Estimated by a model fitted to DFT

When one Sb atom in place of a host Si atom immediately neighbouring Li at an interstitial site in c-Si is calculated with ML-estimated HSE06, the Fermi-level-dependent binding energy at the conduction band's bottom is -0.1 eV.
We ran estimated HSE06 on the Sb_C substitutional defect in the first coordination shell of O on the C sublattice in 4H-SiC and found that its pair binding energy (O_C(+2) + Sb_C(+1) → O_C–Sb_C(+3)) is -0.52 eV.
We ran estimated HSE06 on Na in place of one Hf atom paired with an extra, interstitial N atom in HfZrO4 (space group Pc) (an ordered alloy) and found that its pair binding energy at total charge +2 is 2.65 eV.
We ran ML-HSE06 on Cd substituting for Ga next to a La atom occupying a Ga site in wurtzite GaN and found that its fixed-charge binding energy for Cd_Ga(0) + La_Ga(0) → Cd_Ga–La_Ga(0) is 0.33 eV.
When a complex of substitutional S on the N sublattice and interstitial Cr in wurtzite AlN (space group P63mc) is calculated with ML-estimated HSE06, the binding energy with the Fermi level at the valence band's top is -1.69 eV.
When a N atom occupying a Ge site next to a Cu_i interstitial in diamond-cubic Ge (space group Fd-3m) is calculated with ML-predicted HSE06, the binding energy, neutral complex from neutral partners is 1.48 eV.
We ran ML-estimated HSE06 on the Sc_Hf-W_Hf pair in polar orthorhombic HfO2 (space group Pca21) and found that its binding energy (positive if they attract) (Sc_Hf(-1) + W_Hf(+1) → Sc_Hf–W_Hf(0)) is 0.28 eV.
When a Ni interstitial beside Zr at a Ga site in monoclinic Ga2O3 is calculated with ML-HSE06, the binding energy with the Fermi level at the conduction band's bottom is 0.07 eV.
When interstitial sodium beside interstitial cobalt in monoclinic ZrO2 is calculated with ML-HSE06, the binding energy evaluated at the host's own trapped hole's level is -0.3 eV.
When Sc occupying one Mo site as a nearest neighbour of As on the Mo sublattice in bulk 2H-MoS2 is calculated with ML-predicted HSE06, the binding energy with the Fermi level at the valence band's top is 0.7 eV.
When a nearest-neighbor pair of an extra, interstitial hydrogen atom and substitutional niobium on the aluminum sublattice in α-Al2O3 is calculated with surrogate HSE06, the Fermi-level-dependent binding energy at the valence band's top is -0.68 eV.
We ran ML-estimated HSE06 on an interstitial Cu atom and the N-on-O substitution side by side in rutile TiO2 and found that its energy gain upon N_O(-1) + Cu_i(+2) → N_O–Cu_i(+1) is 0.45 eV.
We ran ML-predicted HSE06 on the Te_O-V_O pair in Cu2O (space group Pn-3m) and found that its binding energy when E_F lies at the valence band's top is 0.74 eV.
When one C atom in place of a host N atom and Ca at a site normally held by Si side by side in sinoite (Si2N2O) is calculated with ML-predicted HSE06, the stabilization energy of the pair in C_N(0) + Ca_Si(-1) → C_N–Ca_Si(-1) is 0.75 eV.
We ran ML-predicted HSE06 on K at an interstitial site next to a single Sn atom replacing Zn in zinc-blende ZnTe and found that its binding energy of the +1 complex is 0.24 eV.
When O occupying one F site next to one Se atom in place of a host F atom in alpha-CaF2 is calculated with ML-estimated HSE06, the complex binding energy, O_F(-1) + Se_F(-1) → O_F–Se_F(-2) is -0.06 eV.